Rough figures, taken from calculations and perturbed at random

N at an O site paired with interstitial Cu in monoclinic HfO2 was studied in approximate HSE06, where its fixed-charge binding energy (q = +2) equals 1.06 eV.

Within approximate HSE06, Al on Hf's site next to Al on Hf's site in Hf0.5Zr0.5O2 in hafnia's polar orthorhombic form, with Hf and Zr in alternate (001) planes (remark: the host may rearrange around Al_Hf–Al_Hf(0)) is found to have a binding energy with pair and constituents neutral of 1.7 eV.

Within approximate HSE06, the interstitial Ar atom in the 0 charge state in GeO2 (rutile) is found to have an energy barrier for diffusion (excluding formation) (along [0 0 1]) of 0.41 eV.

Within approximate r2SCAN, Ca migration by the interstitial mechanism in SiO2 (space group P3221) (α-quartz, charge +2) is found to have a migration barrier (along [0 0 1]) of 0.61 eV.

Within approximate HSE06, O on the C sublattice adjacent to a vacancy on the Si sublattice in 3C-SiC (space group F-43m) is found to have a (0/-1) level measured from the valence band maximum of 1.91 eV.